Estimates, from a fitted model

For each compound: ML-estimated bulk modulus [GPa]; ML-estimated Debye characteristic temperature [K]
SbS 26.8 202
Mn3NiBi2PbO9 109 332
ZnAgBi3S6 47.2 200
Ti3InO 140 331
Re$_{0.06}$Ti$_{0.94}$C$_{0.98}$ (rhenium titanium carbide) (space group #225) 249 860
Ca$_9$NbCo$_7$O$_{22}$ (calcium niobium cobalt oxide) 139 444
Os-Pt compound OsPt$_2$ 324 337
ScB$_6$ (scandium boride) 174 813
SeF$_4$ 10.8 184
Al$_{0.41}$Fe$_{0.59}$O$_2$H 154 698
CePt3 171 225
Er-Fe-Ga compound ErFeGa$_4$ 102 339
Ba$_4$CuF$_{10}$ (barium copper fluoride) 57 279
CsNb$_2$Si$_2$As$_2$P 59 271
PrLiRbNbO5 79 374
Fe3P0.17S0.83 137 334